According to ML-r²SCAN, crystalline Ti₃ScN₄ on Al₂O₃, with 4.5 O/nm² at the interface (remark: a learned potential made the glass) has an unrelaxed work of separation of 4.12 J/m².

According to ML-r²SCAN, largely disordered NbTl on HfSiO₄, with 4.5 O/nm² at the interface (remark: a learned potential made the glass) has an unrelaxed work of separation of 1.52 J/m².

At the ML-r²SCAN level, LaPt on amorphous Al2O3 with 4.5 O/nm² between them (remark: a learned potential made the glass) shows an unrelaxed work of separation of 2.79 J/m².

According to ML-r²SCAN, crystalline Hf3Nb on amorphous Al2O3 (remark: a learned potential made the glass) has an unrelaxed work of separation of 4.08 J/m².

At the ML-r²SCAN level, largely disordered Os3Ca on amorphous ZrO2 with 7 O/nm² between them (remark: a learned potential made the glass) shows an unrelaxed work of separation of 3.19 J/m².

At the ML-r²SCAN level, crystalline NbLaN2 on amorphous HfO2 with 4.5 O/nm² between them (remark: a learned potential made the glass) shows an unrelaxed work of separation of 4.24 J/m².

According to ML-r²SCAN, largely disordered NiLa on ZrO₂, with 4.5 O/nm² at the interface (remark: a learned potential made the glass) has an unrelaxed work of separation of 3.92 J/m².

At the ML-r²SCAN level, crystalline PtC on HfO₂ (remark: a learned potential made the glass) shows an unrelaxed work of separation of 1.87 J/m².

At the ML-r²SCAN level, Re₃Ta on Al₂O₃ (remark: a learned potential made the glass) shows an unrelaxed work of separation of 2.71 J/m².

According to ML-r²SCAN, crystalline Ir₃MoC₄ on HfO₂ (remark: a learned potential made the glass) has an unrelaxed work of separation of 1.82 J/m².

At the ML-r²SCAN level, YIr on amorphous HfO2 (remark: a learned potential made the glass) shows an unrelaxed work of separation of 3.23 J/m².

At the ML-r²SCAN level, crystalline Mo₃Mg on Al₂O₃ (remark: a learned potential made the glass) shows an unrelaxed work of separation of 2.35 J/m².

According to ML-r²SCAN, crystalline Pt₃Tc on ZrO₂ (remark: a learned potential made the glass) has an unrelaxed work of separation of 1.92 J/m².

At the ML-r²SCAN level, crystalline Ta3Tc on amorphous HfSiO4 (remark: a learned potential made the glass) shows an unrelaxed work of separation of 2.33 J/m².

According to ML-r²SCAN, BiRu on HfO₂, with 7 O/nm² at the interface (remark: a learned potential made the glass) has an unrelaxed work of separation of 1.90 J/m².

According to ML-r²SCAN, Sr₃Cd on HfO₂ (remark: a learned potential made the glass) has an unrelaxed work of separation of 2.47 J/m².

According to ML-r²SCAN, crystalline Re on amorphous SiO2 (remark: a learned potential made the glass) has an unrelaxed work of separation of 1.09 J/m².

According to ML-r²SCAN, TcBa on SiO₂ (remark: a learned potential made the glass) has an unrelaxed work of separation of 2.28 J/m².

At the ML-r²SCAN level, crystalline Tl3TiN4 on amorphous ZrO2 with 7 O/nm² between them (remark: a learned potential made the glass) shows an unrelaxed work of separation of 2.81 J/m².

According to ML-r²SCAN, crystalline Ti₃Hf on SiO₂ (remark: a learned potential made the glass) has an unrelaxed work of separation of 3.60 J/m².

According to ML-r²SCAN, largely disordered SrPt on Al₂O₃ (remark: a learned potential made the glass) has an unrelaxed work of separation of 2.72 J/m².

At the ML-r²SCAN level, largely disordered AlCd on HfO₂, with 7 O/nm² at the interface (remark: a learned potential made the glass) shows an unrelaxed work of separation of 4.00 J/m².

According to ML-r²SCAN, NbHf on HfSiO₄ (remark: a learned potential made the glass) has an unrelaxed work of separation of 2.72 J/m².

According to ML-r²SCAN, largely disordered Be₃Ni on HfSiO₄, with 2 O/nm² at the interface (remark: a learned potential made the glass) has an unrelaxed work of separation of 2.50 J/m².

According to ML-r²SCAN, crystalline Mo₃TaN₄ on ZrO₂, with 7 O/nm² at the interface (remark: a learned potential made the glass) has an unrelaxed work of separation of 3.87 J/m².

At the ML-r²SCAN level, Zr₃Rh on HfO₂ (remark: a learned potential made the glass) shows an unrelaxed work of separation of 3.51 J/m².

According to ML-r²SCAN, crystalline Zr₃MoC₄ on HfSiO₄ (remark: a learned potential made the glass) has an unrelaxed work of separation of 1.25 J/m².

According to ML-r²SCAN, crystalline HfNbC2 on amorphous Al2O3 (remark: a learned potential made the glass) has an unrelaxed work of separation of 1.37 J/m².

At the ML-r²SCAN level, Ba3Ru on amorphous HfO2 (remark: a learned potential made the glass) shows an unrelaxed work of separation of 2.33 J/m².

At the ML-r²SCAN level, crystalline IrNb on Al₂O₃ (remark: a learned potential made the glass) shows an unrelaxed work of separation of 3.34 J/m².

According to ML-r²SCAN, largely disordered W₃La on ZrO₂ (remark: a learned potential made the glass) has an unrelaxed work of separation of 3.90 J/m².

According to ML-r²SCAN, crystalline W₃AlN₄ on Al₂O₃, with 4.5 O/nm² at the interface (remark: a learned potential made the glass) has an unrelaxed work of separation of 4.02 J/m².